Zr$_5$Ag$_8$Pb$_4$W$_6$ (100) (#43) was studied in ML-DFT (LDA), where its electron work function equals 4.47 eV.